Machine-learning estimates, not calculations

Calculations on V_O-mediated Cl_O diffusion in bixbyite Y2O3 (charge state +3) with ML-estimated DFT-r2SCAN yield a migration barrier of 1.53 eV.
Calculations on a Be-on-Zr substitution next to a Ca-on-Zr substitution in m-ZrO2 with estimated DFT-HSE06 (remark: shallow levels aren't counted) yield a transition level above valence band (-1/-2) of 1.42 eV.
With ML-estimated DFT-HSE06, we obtain for C on Si's site next to interstitial Mn in diamond cubic Si [Fd-3m] (remark: shallow levels aren't counted) a transition level above valence band (+2/+1) of 0.25 eV.
With ML-predicted DFT-HSE06, we obtain for P on O's site next to S on O's site in hexagonal La2O3 [P-3m1] (remark: shallow levels aren't counted) a transition level above valence band (+5/+3) of 2.13 eV.
Calculations on an In-on-Zn substitution next to the Cu interstitial in ZnSe with surrogate DFT-HSE06 yield a binding energy (positive if they attract) (Fermi level at the valence band's top) of -0.31 eV.
With estimated DFT-r2SCAN, we obtain for V_Ga-mediated Mo_Ga diffusion in GaSb (charge state +2) a migration barrier of 1.77 eV.
Calculations on As on Si's site next to Zn on C's site in 4H-SiC [P63mc] with ML-predicted DFT-HSE06 yield a binding energy (positive if they attract) (As_Si(+1) + Zn_C(-2) → As_Si–Zn_C(-1)) of 1.64 eV.
With surrogate DFT-HSE06, we obtain for a Zn substitutional next to the Cr interstitial in Ge a binding energy (positive if they attract) (Zn_Ge(-2) + Cr_i(+2) → Zn_Ge–Cr_i(0)) of 1.47 eV.
Calculations on a C-on-Al substitution next to the Cu interstitial in corundum (Al2O3) with ML-estimated DFT-HSE06 yield a binding energy (positive if they attract) (between neutral defects) of 5.49 eV.
With ML-DFT-HSE06, we obtain for interstitial Be next to interstitial Si in alpha-quartz SiO2 [P3221] a binding energy (positive if they attract) (Be_i(+2) + Si_i(0) → Be_i–Si_i(+2)) of 1.22 eV.
With estimated DFT-HSE06, we obtain for interstitial Be next to interstitial F in Si2N2O [Cmc21] a binding energy (positive if they attract) (Fermi level at the conduction band's bottom) of 1.22 eV.
Calculations on Cl on O's site next to Li on Mg's site in MgO [Fm-3m] with ML-estimated DFT-HSE06 yield a binding energy (positive if they attract) (Cl_O(+1) + Li_Mg(-1) → Cl_O–Li_Mg(0)) of 1 eV.
With surrogate DFT-HSE06, we obtain for Sr on Hf's site next to interstitial Ni in monoclinic HfO2 [P21/c] a binding energy (positive if they attract) (Sr_Hf(-2) + Ni_i(0) → Sr_Hf–Ni_i(-2)) of 0.45 eV.
With ML-predicted DFT-HSE06, we obtain for an Ag-on-Hf substitution next to a Sc-on-Hf substitution in ordered Hf0.5Zr0.5O2 [Pc, monoclinic] (alloy with ordered site occupancy) a binding energy (positive if they attract) (between neutral defects) of 0.82 eV.
Calculations on a Ge substitutional next to the F interstitial in cubic diamond (C) with ML-DFT-HSE06 (remark: shallow levels aren't counted) yield a transition level above valence band (0/-1) of 0.68 eV.
With ML-DFT-r2SCAN, we obtain for Al diffusing interstitially in anatase TiO2 (charge state +1) a migration barrier of 1.14 eV.